Surrogate-model predictions

- cubic BaZrO3(110)/cubic ZrO2(110): surrogate r²SCAN+rVV10 work of interfacial separation 1.73 J/m^2
- bcc Cr(110)/tetragonal Ba2Nb5O9(001): surrogate r²SCAN+rVV10 work of interfacial separation 2.18 J/m^2